Estimates, from a fitted model

Near room temperature, the ML-estimated energy of formation of Fe1.97Ni0.03O3 is -1.72 eV/atom.
Answer: the room-temperature ML-estimated electrical resistivity of vanadium silver selenide (V2AgSe4) is 646 μΩ·cm.
-- ML-estimated energy gap of Ba2.96Pb0.04Bi2P4S16 is 3.03 electron volts
Panel (b): barium gadolinium copper arsenide (BaGd3Cu2As5), room-temperature ML-estimated compression modulus 69 GPa.
Recall: the ML-estimated hardness of tungsten nitride (W3N2) is 23.6 GPa.
Na2Si2Cd3S8 shows an ML-estimated band gap of around 3.24 electron volts.
The ML-estimated volume per atom of barium zirconium arsenide (Ba4ZrAs4) has a value of 33 Å³.
BaPd0.95Ni0.05Se2O6 has a room-temperature ML-estimated band gap E_g of 2.39 electronvolts.
entry: potassium mercury palladium bromide (K2HgPdBr6) | ML-estimated energy gap | 2.0 eV
For terbium gallium carbide (TbGa2C2) (P4/mbm), the room-temperature ML-estimated bulk modulus B is 261 GPa.
# ML-estimated bandgap of GeBiAlS4: 2.20 eV
At ambient conditions the ML-estimated thermal conductivity of Al2BaGeTe6 is 0.445 W m⁻¹ K⁻¹.